Estimates from a network trained on simulations for known or invented materials (not first-principles results):

Compound & Space group & Case & Method & kL (no isotope scattering) [W/m-K] \\
\hline
AlGaSeAs & R3m, no. 160 & at T = 300 K & ML-r2SCAN+rVV10 & 25.6 \\